Machine-learning estimates, not calculations

compound; space group; case; method; remark; result
molybdenite (moly disulfide); P6_3/mmc; defect pair of a tin-for-molybdenum substitution and a carbon-for-sulfur substitution; surrogate DFT-HSE06; -; binding energy (positive if they attract) (Fermi level at the conduction band's bottom) -0.37 eV
romarchite (tin(II) oxide); -; defect pair of a phosphorus-for-oxygen substitution and a chlorine-for-oxygen substitution; surrogate DFT-HSE06; -; binding energy (positive if they attract) (Cl_O(+1) + P_O(-1) → Cl_O–P_O(0)) 0.36 eV
wurtzite AlN; P63mc; As on N's site next to interstitial Na; surrogate DFT-HSE06; shallow levels aren't counted; transition level above valence band (+2/+1) 0.8 eV
boron nitride; P6_3/mmc; selenium diffusing interstitially, hexagonal, neutral; ML-DFT-r2SCAN; -; migration barrier 0.12 eV
diamond-cubic germanium; -; defect pair of an oxygen interstitial defect and an oxygen interstitial defect; estimated DFT-HSE06; -; binding energy (positive if they attract) (O_i(0) + O_i(0) → O_i–O_i(0)) 0.6 eV
beta-trisilicon tetranitride; -; defect pair of antisite silicon on the nitrogen sublattice and a manganese-for-silicon substitution; ML-DFT-HSE06; -; binding energy (positive if they attract) (between neutral defects) 4.05 eV
hafnium zirconate; Pc; defect pair of a vacant hafnium site and a lanthanum-for-zirconium substitution, ordered mixed crystal; estimated DFT-HSE06; shallow levels aren't counted; transition level above valence band (-1/-2) 1.89 eV
elemental silicon; Fd-3m; magnesium diffusing interstitially, diamond-cubic, neutral; ML-estimated DFT-r2SCAN; -; migration barrier 1.29 eV
indium gallium zinc oxide; P2/m; defect pair of a sodium-for-indium substitution and a boron-for-gallium substitution, ordered mixed crystal; ML-predicted DFT-HSE06; -; binding energy (positive if they attract) (B_Ga(0) + Na_In(-1) → B_Ga–Na_In(-1)) 0.5 eV
bixbyite In2O3; Ia-3; Ca on In's site next to N on O's site; surrogate DFT-HSE06; -; binding energy (positive if they attract) (Ca_In(0) + N_O(+4) → Ca_In–N_O(+4)) 2.26 eV
carborundum; F-43m; migration of the Cr_C–Va_C pair, 3C, +3 charge state; surrogate DFT-r2SCAN; -; migration barrier 6.28 eV
zircon-type ZrSiO4; -; defect pair of a chlorine interstitial defect and a sulfur-for-oxygen substitution; ML-estimated DFT-HSE06; shallow levels aren't counted; transition level above valence band (+5/+3) 0.38 eV
rutile TiO2; P42/mnm; Na on Ti's site next to interstitial Cr; ML-estimated DFT-HSE06; shallow levels aren't counted; transition level above valence band (-1/-2) 2.49 eV
quartz (silicon(IV) oxide); P3_221; defect pair of a strontium-for-silicon substitution and a carbon-for-silicon substitution; ML-predicted DFT-HSE06; -; binding energy (positive if they attract) (Fermi level at mid-gap) 1.33 eV
scandium sesquioxide; Ia-3; boron diffusing interstitially, bixbyite, -1 charge state; surrogate DFT-r2SCAN; -; migration barrier 1.96 eV
monoclinic HfO2; P21/c; Ti on Hf's site next to interstitial Cu; estimated DFT-HSE06; shallow levels aren't counted; transition level below conduction band (+3/+2) 4.98 eV